Machine-learning estimates, not calculations

Calculations on the O-ended PdCoO₂ (0001)–K (110) interface with estimated r2SCAN+rVV10 (remark: this method has passed no lab check, and failed one on pairs that react) yield a work of separation of 2.74 J m-2.